Crystal	Symmetry	Case	Method	Remark	ε(+/0) − Ev [eV]
hafnium sulfide HfS3	P21/m	Hf vacancy	ML-r²SCAN+rVV10 with HSE06 band edges	further charges may be stable	0.4
lanthanum yttrium indium selenide LaYIn2Se4	P2/m	antisite La on the In sublattice	ML-HSE	further charges may be stable	1.0
strontium vanadium oxide SrV2O6	C2/m	Mo at the vanadium position	ML-HSE	further charges may be stable	3.3
indium gallium arsenide InGaAs2	P-4m2	Hf at the In position	ML-r²SCAN+rVV10 with HSE06 band edges	further charges may be stable	0.7
titanium oxide TiO2	Pbcn	F at the O position	ML-r²SCAN with HSE06 band edges	further charges may be stable	3.7
Mg2SiS4	Pnma	Nb on Mg's site	ML-r²SCAN with HSE06 band edges	further charges may be stable	1.9
Sr3B2S6	C2/c	Br at the S position	ML-r²SCAN with HSE06 band edges	further charges may be stable	2.5
ZnEuIO6	P-3m1	Co at the Eu position	ML-HSE	further charges may be stable	0.6
gold oxide Au2O3	Fdd2	Ba at the Au position	ML-r²SCAN with HSE06 band edges	further charges may be stable	0.7
strontium oxide SrO2	C2/c	S at the O position	ML-HSE	further charges may be stable	1.2
In8As7P	F-43m	Si at the In position	ML-r²SCAN with HSE06 band edges	further charges may be stable	0.5
magnesium zinc telluride MgZn2Te3	Cc	antisite Te on the Zn sublattice	ML-HSE	further charges may be stable	0.6
magnesium aluminum telluride MgAl2Te4	I-4	Te self-interstitial	ML-r²SCAN+rVV10 with HSE06 band edges	further charges may be stable	0.7
magnesium beryllium tin phosphide MgBeSn2P4	I-4	Sb at the Sn position	ML-r²SCAN with HSE06 band edges	further charges may be stable	1.5
BaB2C2	I4/mcm	antisite C on the B sublattice	ML-DD-RSH-CAM	further charges may be stable	0.8
Ga4Hf2Ra4P2O11	Cc	O vacancy	ML-r²SCAN+rVV10 with HSE06 band edges	further charges may be stable	0.9